Estimated by a model fitted to DFT

BaBr2(001) covered by TiS3(001)
functional: ML-r2SCAN+rVV10
W_sep: 0.27 J/m²